Estimates, from a fitted model

For each compound: ML-estimated atomic volume [Å³]; ML-estimated highest zone-centre phonon frequency [cm⁻¹]; ML-estimated total thermal conductivity [W/(cm K)]
KCoAs: 24.1, 314, 0.059
CoIr2O4: 11.20, 647, 0.09
H3LuO3: 8.47, 3777, 0.031
Ni2Si0.5Ge0.5O4: 9.78, 865, 0.059
NaP0.05Ta0.95SiO5: 12.34, 1161, 0.026
C6CoCs2LiN6: 18.71, 2174, 0.014
Sc0.92Yb0.08BO3: 10.33, 1330, 0.13
BeFe intermetallic: 9.36, 551, 0.67
C4H2DyS3: 16.25, 3193, 0.022
yttrium telluride Y3Te4: 31.0, 181, 0.023
CoNa6Sb7: 28.6, 233, 0.011
Ba2CoP2: 26.7, 358, 0.014
sodium potassium oxide Na1.88K0.12O2: 13.10, 791, 0.024
B5F11N3Sn: 12.26, 1577, 0.023
B9K4Se9: 23.3, 1202, 0.030
Eu3H3LiO4Si: 13.10, 1427, 0.022